formula & symmetry & case & method & remark & result \\
\hline
Be$_2$CoSe$_3$ & Cmc2$_1$, no. 36 & - & ML-r2SCAN+rVV10 & - & shear modulus 42.9 GPa \\
GaB$_3$N$_4$ & Pm, no. 6 & - & ML-HSE06 & - & energy of formation -0.91 eV/atom \\
trigonal KLiPtF6 & No. 149 & - & ML-r2SCAN+rVV10 & - & mean electron mass 16.2 m_e \\
HfAg$_3$Br$_2$F$_6$ & C2/m, no. 12 & - & ML-r²SCAN & without LO-TO splitting & top optical phonon 507 cm-1 \\
face-centered cubic Pd & - & dilute W solute & ML-r²SCAN & - & heat of solution from its element -0.84 eV \\
CaBa$_3$Si$_2$ & Ibam, no. 72 & $\mathrm{Na_{Ba}}$ & ML-r2SCAN with HSE06 band edges & further charges may be stable & transition level above valence band (0/-1) 0.00 eV \\
ThSr$_2$Cu$_2$S$_6$ & C2/m, no. 12 & - & ML-r2SCAN+rVV10 & - & hole mass 1.41 m_e \\
amorphous As61Mg23Sr16 oxynitride with 8% N & - & - & ML-r²SCAN & a learned potential made the glass & formation energy -2.24 eV/atom \\
VF3·6H2O & P21/c & - & ML-r2SCAN+U+rVV10 & - & hole mass 25.8 m_e \\
wurtzite-derived MoZn$_3$N$_4$ & - & interstitial zinc ($\mathrm{Zn_{i}}$) diffusion, ion charge: 2, path: the easiest & ML-HSE06 on a learned potential's paths & - & migration barrier 0.31 eV \\
a-(SiO$_2$)$_{0.542}$(La$_2$O$_3$)$_{0.205}$(TiO$_2$)$_{0.253}$ & - & - & ML-HSE06 & a learned potential made the glass & predicted gap with tail states 4.83 eV \\
Ba$_3$As$_2$O$_8$(01$\bar{1}$2) (R$\bar{3}$m)/Y$_2$SiO$_5$(11$\bar{1}$) (C2/c) & - & - & ML-r2SCAN+rVV10 with HSE06 band edges & - & valence offset (film less substrate) -0.32 eV \\
Zr2MoCu & Fm-3m & - & ML-r²SCAN & - & plasma frequency 4.88 eV \\
a-La$_{18}$Se$_{82}$ (at.%) & - & - & ML-r2SCAN+rVV10 & a learned potential made the glass & Young's modulus 22.2 GPa \\
α-Ti$_3$SiC$_2$ & - & - & ML-r²SCAN & - & mean linear thermal expansion at 300 K 6.9 ppm/K \\
GaMgLiP$_2$ & Fdd2, no. 43 & - & ML-r²SCAN & - & mean electron mass 0.40 m_e \\